* Cu2ZnSiSSe3 (Cm, no. 8): ML-r2SCAN meta-GGA static permittivity 10